Surrogate-model predictions

Crystal & Symmetry & System & Theory & Remark & Result \\
\hline
4H-carborundum & P63mc & F in an interstitial position adjacent to Sb replacing Si & estimated HSE06 & - & binding energy (positive if they attract) (Sb_Si(+1) + F_i(+1) → Sb_Si–F_i(+2)) -0.45 eV \\
monoclinic HfO2 & P21/c & Be on Hf's site next to interstitial Cu & surrogate HSE06 & shallow levels aren't counted & transition level above valence band (0/-1) 3.13 eV \\
α-Al2O3 & R-3c & Al on O's site next to Sr on Al's site & estimated HSE06 & shallow levels aren't counted & transition level above valence band (0/-1) 5.25 eV \\